Estimates for ideal, clean interfaces

TeO2(101) with a hexagonal NbN(10-10) overlayer
functional: estimated r2SCAN+rVV10
remark: this method failed a lab check: work of separation
work of interfacial separation: 0.66 J m-2